# Values estimated by a neural network for known or invented materials (not calculations)

We ran ML-r²SCAN+rVV10 on non-crystalline 46.6Ta$_{2}$O$_{5}$–47.3SiO$_{2}$–6.1Nb$_{2}$O$_{5}$ (mol%) (remark: a learned potential made the glass) and found that its formation energy is -2.99 eV/atom.
We ran ML-r2SCAN on a-Fe$_{60}$Zr$_{16}$Co$_{24}$ (remark: a learned potential made the glass) and found that its formation energy is 0.03 eV/atom.
When non-crystalline Si$_{0.68}$Sr$_{0.27}$Al$_{0.05}$O$_{0.732}$N$_{0.649}$ is calculated with ML-r²SCAN+rVV10 (remark: a learned potential made the glass), the formation energy is -2.18 eV/atom.
When non-crystalline Fe$_{59}$N$_{32}$Sc$_{9}$ is calculated with ML-r2SCAN (remark: a learned potential made the glass), the formation energy is -0.23 eV/atom.
When amorphous Sb60Nb40 oxide is calculated with ML-r²SCAN+rVV10 (remark: a learned potential made the glass), the formation energy is -2.00 eV/atom.
We ran ML-r²SCAN+rVV10 on non-crystalline 97.4HfO$_{2}$–2.6B$_{2}$O$_{3}$ (mol%) (remark: a learned potential made the glass) and found that its formation energy is -3.68 eV/atom.
We ran ML-r²SCAN+rVV10 on non-crystalline Ge$_{19}$Sb$_{16}$S$_{65}$ (remark: a learned potential made the glass) and found that its formation energy is -0.24 eV/atom.
We ran ML-r²SCAN+rVV10 on non-crystalline Si$_{47}$H$_{35}$N$_{18}$ (ρ = 2.341 g/cm³) (remark: a learned potential made the glass) and found that its formation energy is -0.18 eV/atom.